Machine-learning estimates, not calculations

## rutile tin(IV) oxide in No. 136, N at the O position adjacent to As at the Sn position (N_O–As_Sn)
estimated HSE06 results
pairing energy for E_F = E_v + E_g/2 (positive = bound): 0.32 eV